Learned estimates of DFT results for known or invented materials (not first-principles results).

ML-r²SCAN+rVV10 predicts that Mg2FeO3Cl (2L) (remark: this method failed a lab check) has a work of separation of 0.31 J/m².
ML-r2SCAN gives EuSi(PO4)2 (C2/m) a static permittivity of 8.
ML-r2SCAN gives K2Li3GaO4 (P21/c, No. 14) a mean electron mass of 0.5 m_e.
ML-r²SCAN+rVV10 gives C9H11Nd3S4 (P21, No. 4) a hole mass of 3.0 m_e.